CoAl(110) on top of NiTe2(0001) by ML-r2SCAN+rVV10 (remark: this method failed a lab check) → work of interfacial separation 1.7 J/m^2
Co2FeAl(110) on top of CaNb2O4(010) by ML-r2SCAN+rVV10 (remark: this method failed a lab check) → work of interfacial separation 1.2 J/m^2
ZnCN2(110) on top of Mg2V2O7(001) by ML-r2SCAN+rVV10 (remark: this method failed a lab check) → work of interfacial separation 0.7 J/m^2
ScSe(100) on top of Al(111) by ML-r2SCAN+rVV10 (remark: this method failed a lab check) → work of interfacial separation 1.1 J/m^2
Fm-3m TbN(100) on I41/a ZrGeO4(112) by ML-r2SCAN+rVV10 (remark: this method failed a lab check) → work of interfacial separation 1.8 J/m^2
Bi2SiO5(100) on top of LaCuOS(102) by ML-r2SCAN+rVV10 (remark: this method failed a lab check) → work of interfacial separation 1.2 J/m^2
CuInSe2(110) on top of BaSnO3(110), coincidence cell 2 by ML-r2SCAN+rVV10 (remark: this method failed a lab check) → work of interfacial separation 1.2 J/m^2
LaH2(110) on top of SrO(100) by ML-r2SCAN+rVV10 (remark: this method failed a lab check) → work of interfacial separation 0.7 J/m^2
Fm-3m PbS(100) on P4mm BaTiO3(110) by ML-r2SCAN+rVV10 (remark: this method failed a lab check) → work of interfacial separation 0.6 J/m^2
PdTe(10-10) on top of Sr3GaN3(0001) by ML-r2SCAN+rVV10 (remark: this method failed a lab check) → work of interfacial separation 0.9 J/m^2
SnO2(110) on top of Tl2PtCl6(111) by ML-r2SCAN+rVV10 (remark: this method failed a lab check) → work of interfacial separation 0.5 J/m^2
monoclinic MoO2(10-1) on top of NaNO3(0001) by ML-r2SCAN+rVV10 (remark: this method failed a lab check) → work of interfacial separation 0.5 J/m^2
Cmcm HfGe2(010) on Ama2 Sr2SnS4(100), fit 2 by ML-r2SCAN+rVV10 (remark: this method failed a lab check) → work of interfacial separation 1.2 J/m^2
La2O2Te(103) on top of PbBi2S4(100) by ML-r2SCAN+rVV10 (remark: this method failed a lab check) → work of interfacial separation 0.6 J/m^2
NbGa3(101) on top of BiI3(0001) by ML-r2SCAN+rVV10 (remark: this method failed a lab check) → work of interfacial separation 0.6 J/m^2
Pt5Se4(001) on top of BaSnF6(11-20) by ML-r2SCAN+rVV10 (remark: this method failed a lab check) → work of interfacial separation 0.3 J/m^2
Pm-3m CsPbBr3(100) on I-4 ZnAl2Te4(100) by ML-r2SCAN+rVV10 (remark: this method failed a lab check) → work of interfacial separation 0.2 J/m^2
BaAgSb(0001) on top of Nb2O5(100) by ML-r2SCAN+rVV10 (remark: this method failed a lab check) → work of interfacial separation 0.8 J/m^2
YCuS2(100) on top of Ge(111), coincidence cell 2 by ML-r2SCAN+rVV10 (remark: this method failed a lab check) → work of interfacial separation 1.0 J/m^2
Au(111) on top of YSi(010) by ML-r2SCAN+rVV10 (remark: this method failed a lab check) → work of interfacial separation 2.5 J/m^2
Fm-3m TiN(100) on Im-3m Fe(110) by ML-r2SCAN+rVV10 (remark: this method failed a lab check) → work of interfacial separation 2.6 J/m^2
Ta5N6(0001) on top of CoO(100) by ML-r2SCAN+rVV10 (remark: this method failed a lab check) → work of interfacial separation 2.4 J/m^2
BaSrTi2O6(110) [perovskite (100)] on top of MgAu(110) by ML-r2SCAN+rVV10 (remark: this method failed a lab check) → work of interfacial separation 1.4 J/m^2
ScPt3(111) on top of Ti2AlC(0001) by ML-r2SCAN+rVV10 (remark: this method failed a lab check) → work of interfacial separation 5.2 J/m^2